Surrogate-model predictions

Calculations on F-43m AgI(110) covered by P63/mmc Co(10-11) with estimated r2SCAN+rVV10 (remark: this method failed a lab check: work of separation) yield a work of separation W_sep of 1.19 J/m2.

With estimated r2SCAN+rVV10, we obtain for Pnma NiGe(001) covered by Fm-3m LaH2(111) a work of separation W_sep of 1.97 J/m2.

Calculations on Fm-3m LiH(100) covered by Pnnm NiSb2(101) with estimated r2SCAN+rVV10 (remark: this method failed a lab check: work of separation) yield a work of separation W_sep of 0.43 J/m2.

Calculations on Fm-3m Yb(100) on Fd-3m ZrMo2(111) with estimated r2SCAN+rVV10 yield a work of separation W_sep of 2.52 J/m2.

With estimated r2SCAN+rVV10, we obtain for P63mc ZnS(0001)A [4H polytype] covered by P-3m1 BaMg2As2(0001) a work of separation W_sep of 0.54 J/m2.

With estimated r2SCAN+rVV10, we obtain for Zn(0001) on B-ended HfB2(0001) (aluminium diboride structure) (remark: this method has passed no lab check, and failed one on pairs that react) a work of separation W_sep of 2.32 J/m2.

With estimated r2SCAN+rVV10, we obtain for Fm-3m MgSe(100) covered by Fm-3m PbS(100) a work of separation W_sep of 0.4 J/m2.

With estimated r2SCAN+rVV10, we obtain for La(111) on Ti-ended Ti2SnC(0001) (211 MAX structure) (remark: this method has passed no lab check, and failed one on pairs that react) a work of separation W_sep of 2.68 J/m2.

With estimated r2SCAN+rVV10, we obtain for P63/mmc MoS2(0001) covered by R-3m TlBiS2(0001) a work of separation W_sep of 0.24 J/m2.

Calculations on Fd-3m Si(110) covered by Pm-3n Nb3Te(110) with estimated r2SCAN+rVV10 (remark: this method failed a lab check: work of separation) yield a work of separation W_sep of 4.77 J/m2.

With estimated r2SCAN+rVV10, we obtain for Fdd2 Y3Ge5(011) on Pm-3m TaIr3(100) a work of separation W_sep of 4.54 J/m2.

Calculations on Fm-3m RbCl(100) covered by Cmc21 Si2N2O(010) with estimated r2SCAN+rVV10 yield a work of separation W_sep of 1.41 J/m2.

With estimated r2SCAN+rVV10, we obtain for P42/mnm FeGa3(001) covered by P21/c As2Se3(010) a work of separation W_sep of 0.98 J/m2.

With estimated r2SCAN+rVV10, we obtain for Pnma LaAsTe(001) on Pnnm In4Se3(100) a work of separation W_sep of 0.95 J/m2.

With estimated r2SCAN+rVV10, we obtain for Pm-3m NbRh3(100) on Fm-3m LaS(100) a work of separation W_sep of 2.55 J/m2.

Calculations on Cmcm NiB(010) covered by P-3m1 Co2AlSi2(0001) with estimated r2SCAN+rVV10 yield a work of separation W_sep of 2.7 J/m2.

Calculations on Fm-3m NbC(100) on Pnma NiSi(001) with estimated r2SCAN+rVV10 yield a work of separation W_sep of 2.18 J/m2.

Calculations on P4/nmm ZrS(001) on Fm-3m TiN(100) with estimated r2SCAN+rVV10 yield a work of separation W_sep of 0.85 J/m2.

With estimated r2SCAN+rVV10, we obtain for Im-3m Li(111) covered by Pm-3n Nb3Au(111) a work of separation W_sep of 2.26 J/m2.

With estimated r2SCAN+rVV10, we obtain for Fd-3m HfMo2(100) covered by Im-3m Mo(110) a work of separation W_sep of 5.17 J/m2.

Calculations on I-42d CaGeN2(110) covered by Pm-3m SrTiO3(110) with estimated r2SCAN+rVV10 yield a work of separation W_sep of 1.25 J/m2.

Calculations on P63/mmc MnBi(10-10) covered by P6/mmm La10Si8O3(10-10) with estimated r2SCAN+rVV10 yield a work of separation W_sep of 1.32 J/m2.

Calculations on Pbca HfO2(010) covered by P63/mmc Ti2GaN(0001) with estimated r2SCAN+rVV10 (remark: this method failed a lab check: work of separation) yield a work of separation W_sep of 3.31 J/m2.

With estimated r2SCAN+rVV10, we obtain for P212121 BaGeO3(001) covered by P63/mmc Mg(10-11) (remark: this method failed a lab check: work of separation) a work of separation W_sep of 0.81 J/m2.